* rhombohedral K2Ni23O24 (R-3m): ML-r²SCAN+U compression modulus 174 GPa
* trigonal LaSc6Rh6Au2 (P-3m1): ML-DFT-r2SCAN ħω_p (r²SCAN) 3.74 eV